| Compound | Symmetry | Case | Theory | Remark | Result |
|---|---|---|---|---|---|
| amorphous W63Ni37 | - | - | ML-r2SCAN meta-GGA | a learned potential made the glass | per-atom formation energy 0.27 eV atom⁻¹ |
| CsLiMgBeAlF9 | P321 | - | ML-HSE06 hybrid DFT | - | optical dielectric constant 1.89 |
| a-As16S3Se81 | - | - | ML-r2SCAN with HSE06's shift | a learned potential made the glass; this method failed a lab check | predicted E_g (Tauc) 1.49 eV |
| a-HfO2 with a crystalline HfMnC2 metal gate | - | - | ML-r2SCAN meta-GGA | a learned potential made the glass | unrelaxed interfacial separation energy per unit area 2.01 J m-2 |
| chromium metal (Cr) | Im-3m | single selenium impurity atom | ML-r2SCAN meta-GGA | - | enthalpy of solution from the pure element 1.61 eV |
| Rb2KAlO3 | C2/m | - | ML-r2SCAN meta-GGA | without LO-TO splitting | ω_max(Γ) 783 cm^-1 |
| Ba16Zr7MoO32 | P4/mmm | - | ML-HSE06, on the structure from r2SCAN | - | optical dielectric constant ε_∞ calculated with HSE06 4.06 |
| Ba2CuZn3Ga4 | P-4m2 | - | ML-r2SCAN meta-GGA | - | predicted bandgap energy 0.00 eV |
| crystalline V3ZrN4 on amorphous Al2O3 with 7 O/nm² between them | - | - | ML-r2SCAN meta-GGA | a learned potential made the glass; this method failed a lab check | WF_eff 5.50 eV |
| bilayer Na2Sn(OH)6 | - | - | ML-r2SCAN+rVV10 | this method failed a lab check | separation energy per unit area 0.434 J m-2 |
| Ba2SrWO6 | C2/m | interstitial H | ML-r2SCAN with HSE06 band edges | further charges may be stable | (1+/0) thermodynamic transition level above the valence band edge 3.77 eV |
| Sr2GaAsAu6 | I4mm | - | ML-r2SCAN meta-GGA | - | predicted bandgap energy 0.00 eV |